The following values are all machine-learning estimates of the named functional's results, rather than calculations or measurements. Some random noise has been added.

For interstitial molybdenum neighboring interstitial nitrogen in wurtzite beryllia, the Eb for neutral pair from neutral constituents (> 0 is attractive) expected from ML-estimated HSE06 is 6.5 eV.
Our ML-estimated HSE06 estimate of the binding energy E$_{b}$ (neutral defects, positive means attraction) for a v$_\text{Hf}$-C$_\text{i}$ pair in ferroelectric orthorhombic hafnium oxide is about 7.16 eV.
Note on interstitial Ag complexed with As incorporated on the B sublattice in h-boron nitride: pairing energy (neutral defects, energy released on pairing) with ML-estimated HSE06 is 2.1 eV.
For a vacancy of N next to interstitial F in Si2N2O (Cmc21), the ML-estimated HSE06 binding energy (positive if they attract) (between neutral defects) is about 5.22 eV.
